A fitted model's guesses for real and hypothetical materials:

compound	functional	remark	hole barrier from the first layer into the second [eV]
interface of β-(AlxGa1−x)2O3 (x = 0.75) with β-Al0.25In0.25Ga1.5O3 grown on β-Ga2O3(001)	an ML model of a dielectric-dependent hybrid with spin–orbit coupling	this method failed a lab check	-0.28
interface of CaZrO3 with BiInO3 grown on BaZr0.5Ti0.5O3(001)	an ML model of a dielectric-dependent hybrid with spin–orbit coupling	this method failed a lab check	-1.22
interface of KNbxSb1−xO3 (x = 0.25) with LaAlxIn1−xO3 (x = 0.5) grown on SrTiO3(001)	an ML model of a dielectric-dependent hybrid with spin–orbit coupling	this method failed a lab check	-0.53
interface of KTaO3 with LiNbO3 grown on SrTiO3(001)	an ML model of a dielectric-dependent hybrid with spin–orbit coupling	this method failed a lab check	-0.29
interface of BaxPb1−xSnO3 (x = 0.5) with BaxCa1−xZrO3 (x = 0.5) grown on KSbO3(001)	an ML model of a dielectric-dependent hybrid with spin–orbit coupling	this method failed a lab check	0.55
Ba0.5Sr0.5Hf0.5Sn0.5O3/Sr0.5Pb0.5HfO3 on Sr0.5Pb0.5HfO3(001)	an ML model of a dielectric-dependent hybrid with spin–orbit coupling	this method failed a lab check	-1.32
PbSnO3/PbHf0.25Ge0.75O3 on AgNbO3(001)	an ML model of a dielectric-dependent hybrid with spin–orbit coupling	this method failed a lab check	-0.24
interface of SrxPb1−xSnO3 (x = 0.5) with LaScxLu1−xO3 (x = 0.25) grown on Ca0.5Pb0.5Zr0.5Sn0.5O3(001)	an ML model of a dielectric-dependent hybrid with spin–orbit coupling	this method failed a lab check	-0.03
β-Al0.5In0.25Ga1.25O3/β-Al1.25In0.5Ga0.25O3 on β-AlGaO3(001)	an ML model of a dielectric-dependent hybrid with spin–orbit coupling	this method failed a lab check	0.13
β-AlGaO3/β-Al0.75In0.5Ga0.75O3 on β-In0.25Ga1.75O3(001)	an ML model of a dielectric-dependent hybrid with spin–orbit coupling	this method failed a lab check	-0.14
β-AlGaO3/β-Al0.75In0.5Ga0.75O3 on β-Al1.25In0.5Ga0.25O3(−201)	an ML model of a dielectric-dependent hybrid with spin–orbit coupling	this method failed a lab check	-0.42
β-Al0.25In0.25Ga1.5O3/β-Al1.25In0.5Ga0.25O3 on β-Al1.25Ga0.75O3(−201)	an ML model of a dielectric-dependent hybrid with spin–orbit coupling	this method failed a lab check	0.00